{"formula": "Li2Cu3", "sg": "I4/mmm", "case": "(001) surface", "xc": "ML-r2SCAN+rVV10", "E_vac − E_F [eV]": 2.92}
{"formula": "Sr5In4Sn", "sg": "P4/mmm", "case": "(102) surface", "xc": "ML-r²SCAN", "ΔE_NH3* (r2SCAN) [eV]": -0.77}